Estimates, from a fitted model

tetragonal TaTiAl0.96Ga0.04O6 (space group P42/mnm, no. 136) has an ML-estimated static dielectric constant of 54.